Surrogate-model predictions (not simulated directly).

* tetragonal Mn2Au(001)/orthorhombic MoO3(100) interface: ML-r2SCAN+rVV10 (remark: this method failed a lab check) W_sep 2.29 J/m^2
* tetragonal Sr4La8Ga6Ag3 in I-4m2, no. 119: ML-r²SCAN plasma energy ħω_p 1.35 eV
* HfO2-La2O3-SiO2 glass (26.9 mol% SiO2 and 17 mol% La2O3, balance HfO2): ML-r2SCAN+rVV10 (remark: a learned potential made the glass) formation energy per atom -3.59 eV/atom
* rhombohedral Rb5Ba2ScAsO5 in R3m, no. 160, (11-20) slab: ML-r2SCAN+rVV10 work function φ 1.92 eV
* orthorhombic Cd2MgSe3 in Imm2, no. 44, Cd interstitial: ML-r2SCAN+rVV10 with HSE06 band edges (remark: further charges may be stable) charge-state transition level (0/+) referenced to the VBM 2.04 eV
* cubic molybdenum in Im-3m, no. 229, dilute In dopant: ML-r²SCAN E_sol relative to the pure solute element 0.84 eV
* bcc calcium metal, dilute Co dopant: ML-r²SCAN E_sol relative to the pure solute element 1.10 eV
* hexagonal MgCu5 in P6/mmm, no. 191, (30-31) slab: ML-r²SCAN work function φ 4.23 eV